Surrogate-model predictions

surrogate HSE06 gives the 1NN complex of B on the Si sublattice with one Be atom in place of a host Si atom in zircon-type HfSiO4 a charge-neutral pair binding energy of 1.19 eV.
estimated HSE06 predicts that the I_Ge-N_i complex in Ge-I (remark: shallow levels aren't counted) has a (+1/0) level measured from the valence band maximum of 0.65 eV.
ML-HSE06 predicts that a single Zr atom replacing W with the Si_W substitutional defect as its nearest neighbour in 2H-WS2 has a E_B (neutral) of 0.31 eV.
ML-predicted r2SCAN gives C migration by the vacancy mechanism in Co (P63/mmc) (hcp, on Co's site, paired with a vacancy of Co) a rate-limiting migration barrier of 0.97 eV.
ML-estimated HSE06 gives the nearest-neighbour pair of the Mn_Al substitutional defect and a vacant N site in wurtzite AlN a binding energy in the neutral charge state of 3.46 eV.
ML-estimated HSE06 gives substitutional P on the O site and a single In atom replacing Ge side by side in quartz-type GeO2 a binding energy (positive if they attract) (In_Ge(0) + P_O(+1) → In_Ge–P_O(+1)) of 2.7 eV.
estimated HSE06 gives one Al atom in place of a host Zn atom immediately neighbouring one K atom in place of a host Zn atom in wurtzite ZnO (P63mc) a binding energy (positive if they attract) (Al_Zn(+1) + K_Zn(-1) → Al_Zn–K_Zn(0)) of 0.63 eV.
ML-HSE06 gives substitutional Pd on the C site as a nearest neighbour of an interstitial O atom in 4H-SiC (P63mc) (remark: shallow levels aren't counted) a transition level above valence band (-1/-2) of 2.78 eV.
ML-predicted HSE06 gives a nearest-neighbor pair of tungsten at a zirconium site and a niobium atom occupying a zirconium site in monoclinic ZrO2 (remark: shallow levels aren't counted) a +2/+1 charge-state transition energy above the VBM of 3.35 eV.
ML-estimated HSE06 gives a nearest-neighbor pair of a missing Hf atom and a La_Hf substitution in HfZrO4 (Pc) (an ordered alloy) a binding energy evaluated at the host's own trapped hole's level of 1.35 eV.
ML-estimated HSE06 gives Cd substituting for Al in the first coordination shell of the Sb_Al substitutional defect in α-Al2O3 an association energy for Cd_Al(-1) + Sb_Al(+2) → Cd_Al–Sb_Al(+1) of 1.06 eV.
ML-predicted HSE06 gives the interstitial N atom carrying total charge -3 in rutile SnO2 an activation energy for migration of 1.59 eV.
ML-HSE06 gives Br at a site normally held by O with substitutional Re on the La site as its nearest neighbour in hexagonal La2O3 a pair binding energy (Br_O(+1) + Re_La(-1) → Br_O–Re_La(0)) of 1.13 eV.
surrogate HSE06 gives the first-neighbour pair formed by the Cd_Hf substitutional defect and the Cu-on-Hf substitution in monoclinic HfO2 a pair binding energy for a Fermi level at the host's own trapped hole's level of 0.6 eV.
ML-predicted HSE06 predicts that Nb on the Si sublattice and C occupying one Si site side by side in α-quartz SiO2 has a pair binding energy (C_Si(0) + Nb_Si(0) → C_Si–Nb_Si(0)) of 0.98 eV.
ML-HSE06 gives Sn on Ga's site next to interstitial Ni in zinc-blende GaAs (F-43m) a fixed-charge binding energy for Sn_Ga(+1) + Ni_i(0) → Sn_Ga–Ni_i(+1) of 0.04 eV.
ML-predicted HSE06 gives B(i)^+1 in WSe2 (bulk 2H) an activation energy for migration of 1.23 eV.
ML-HSE06 predicts that the Zr-on-Zn substitution and the N_Te substitutional defect on neighbouring sites in zinc-blende ZnTe (remark: shallow levels aren't counted) has a ε(+1/-1) referenced to the valence band edge of 1.53 eV.
ML-HSE06 predicts that the Lu_Ga-Mn_Ga pair in wurtzite GaN (remark: shallow levels aren't counted) has a charge transition level (0/-1) below the conduction band minimum of 1.47 eV.
surrogate HSE06 gives the Cl interstitial and Fe substituting for Sc side by side in cubic Sc2O3 (Ia-3) a binding energy for Fe_Sc(-1) + Cl_i(-1) → Fe_Sc–Cl_i(-2) of 0.56 eV.
ML-r2SCAN gives migration of interstitial Co in ZnS (F-43m) (zinc-blende, charge 0) an energy barrier for diffusion (excluding formation) of 0.44 eV.
ML-estimated HSE06 gives substitutional N on the O sublattice beside Cu at an Y site in cubic Y2O3 (Ia-3) a binding energy (positive if they attract) (Fermi level at the conduction band's bottom) of -0.25 eV.
ML-HSE06 gives the Sc_B substitutional defect directly beside the H_i defect in bulk hexagonal BN a charge-conserving binding energy for Sc_B(0) + H_i(-1) → Sc_B–H_i(-1) of 1.19 eV.
ML-HSE06 predicts that the Ge_Ti substitutional defect immediately neighbouring the Ga-on-Ti substitution in anatase TiO2 (remark: shallow levels aren't counted) has a position of the +1/0 level above the VBM of 0.7 eV.